{"formula": "Sr3Pd on amorphous Al2O3 with 2 O/nm² between them", "xc": "ML-r2SCAN meta-GGA", "remark": "a learned potential made the glass; this method failed a lab check", "effective work function [eV]": 3.17}